Estimates, from a fitted model

# ML-estimated direct band gap [eV]; ML-estimated Young modulus [gigapascals]; ML-estimated thermal conductivity [W/(m K)]; ML-estimated enthalpy of formation ΔH_f [eV per atom]
Mg4SiO6 7.3 225 7.2 -3.2
Na3NbSe4 2.1 21.3 0.87 -1.1
Al2(SiN2)3 5.5 334 22.7 -1.4
Hf0.5Ta0.31N0.5O1.69 3.5 202 3.28 -2.8
PTl4S4 2.0 16.0 0.430 -0.43
Zn0.92Y0.08O 3.3 113 9.2 -2.0
K3Er2Br9 5.1 20.0 0.69 -2.1
Sr0.96Ba0.04SnO3 4.4 219 3.85 -2.6
In0.03Bi0.97I3 1.8 18.0 0.432 -0.39
PrScSe3 1.6 82 1.23 -2.1
SmO12 2.1 29.2 1.29 -0.54
(CH3NH3)3Sb2Br9 3.3 14.7 0.90 -0.43
Na2S4.9O0.1 2.8 21.9 1.20 -0.62
K0.9Rb0.1BiO2 2.9 42.3 1.29 -1.5
rhombohedral Al1.2Ga0.8O3 [R-3c, #167] 7.4 359 12.0 -3.0
SnFeS 0.56 137 3.96 -0.38
monoclinic K2I2PtO7 [C2/c, #15] 3.1 44.9 1.22 -1.0
La6Ce2Te4S9 1.4 72 0.99 -2.2
LaVSe4 1.1 47.8 1.09 -1.3
Ge0.96Pb0.04 [Fd-3m] 0.50 104 9.5 0.02
Tm2MgS4 3.1 70 3.33 -2.1
La0.05Mo0.95S2 1.6 94 33.7 -1.0
Ba2HgS3 [Cc] 2.6 54 0.69 -1.7
monoclinic RbH3C2Te3 [P21/c, #14] 2.3 16.4 1.51 -0.02
TmS2Ag 3.2 66 1.12 -1.5